These calculated values have been blurred a little, so none is exact

monoclinic HfO2, interstitial H beside a W atom occupying a Hf site by approximate HSE06 → binding energy for all-neutral constituents 1.8 eV